Machine-learning estimates (not first-principles results)

Calculations on LaAlO3(01-12) [R-3c] deposited on CuBS2(103) [I-42d] with ML-r2SCAN+rVV10 with HSE06 band edges yield a valence band step from CuBS2 to LaAlO3 of -1.23 eV.
Calculations on Be vacancy (V(Be)) diffusion in Be2AlO2N (Cmc21) (ion charge: 2, path: the easiest) with ML-r2SCAN on a learned potential's paths yield a migration energy barrier of 1.45 eV.
With ML-r2SCAN+rVV10, we obtain for Na(110) on CaCO3(10−14) (calcite structure) (remark: this method failed a lab check) a work of separation of 0.33 J/m^2.
With ML-r2SCAN meta-GGA, we obtain for a (001) slab of Sc5Zr4N10 (scandium zirconium nitride) (C2/m) a specific surface energy of 1.49 J/m^2.
With ML-r2SCAN+rVV10, we obtain for ZnHg2Cd2Te5 (zinc mercury cadmium telluride) (I-4m2) a mh* of 0.52 m_e.
With ML-r2SCAN meta-GGA, we obtain for amorphous Al59Si27Ta8Y6 oxynitride with 20% N (remark: a learned potential made the glass) a ΔE_form of -2.67 eV/atom.
With ML-r2SCAN meta-GGA, we obtain for amorphous Co75Sc10Zr15 (remark: a learned potential made the glass) a density ρ of 7.63 g/cm³.
Calculations on NaSbO3/BaSnO3 on AgNbO3(001) with an ML model of a dielectric-dependent hybrid + SOC (remark: this method failed a lab check) yield a conduction band step from NaSbO3 to BaSnO3 of 0.69 eV.
With ML-r2SCAN meta-GGA, we obtain for a (122) slab of CoF2B (Pnma) a work function φ of 4.91 eV.
With ML-RPBE, we obtain for a (100) slab of Ca3ScAlSb4 (calcium scandium aluminum antimonide) (Pbam) a DFT-RPBE adsorption energy E_ads of O of -0.63 eV.
Calculations on AlSb(110) with a LaZn5 overlayer with ML-r2SCAN meta-GGA yield an energy per unit interface area of 0.37 J/m^2.
Calculations on Ca4Ti3Al2O13 (calcium titanium aluminum oxide) (P2221) with ML-r2SCAN+rVV10 yield a static k value of 45.8.